Rough figures, taken from calculations and perturbed at random

Formula	Symmetry	System	Method	Remark	Result
HfZrO4	Pc	C on O's site next to interstitial H, an ordered alloy	approximate HSE06	the host may rearrange around C_O–H_i(+7); C_O–H_i(+7) may not be converged	energy of the +7/+5 transition above the valence band top 2.14 eV
α-Al2O3	-	Zn on Al's site next to a vacancy of O	approximate HSE06	-	ε(+1/0) above the valence band maximum 3.26 eV
monoclinic ZrO2	-	complex of germanium at a zirconium site and an Y_Zr substitution	approximate HSE06	-	binding energy (positive if they attract) (Ge_Zr(0) + Y_Zr(-1) → Ge_Zr–Y_Zr(-1)) 0.24 eV
wurtzite GaN	-	S_N-H_i pair	approximate HSE06	-	pair binding energy for a Fermi level at the conduction band's bottom 0.88 eV
MgO	Fm-3m	Li_Mg-Li_Mg complex	approximate HSE06	-	position of the -1/-2 level above the VBM 1.19 eV
zinc-blende GaAs	-	In_Ga substitutional defect in the first coordination shell of substitutional In on the Ga site	approximate HSE06	-	binding energy (Fermi level at the valence band's top) 0.14 eV
zinc-blende CdTe	F-43m	1NN complex of the H interstitial with substitutional Ag on the Cd site	approximate HSE06	-	equilibrium binding energy at the conduction band's bottom 0.27 eV
w-AlN	-	Ca on Al's site next to Ge on Al's site	approximate HSE06	-	thermodynamic charge transition level (0/-2) from the valence band 5.5 eV
h-BN	-	O on the N sublattice adjacent to a single C atom replacing B	approximate HSE06	-	location of ε(+1/0) above the valence band edge 2.13 eV
monoclinic HfO2	-	Sc on Hf's site next to Ta on Hf's site	approximate HSE06	-	energy released by the reaction Sc_Hf(0) + Ta_Hf(+1) → Sc_Hf–Ta_Hf(+1) -0.17 eV
2H-WSe2	P63/mmc	N_Se substitutional defect paired with Ta substituting for W at nearest-neighbour distance	approximate HSE06	-	E_B (neutral) -0.18 eV
zinc-blende GaP	-	N on the P site	approximate HSE06	at or just beyond a band edge in HSE06	transition level above valence band (0/-1) 2.05 eV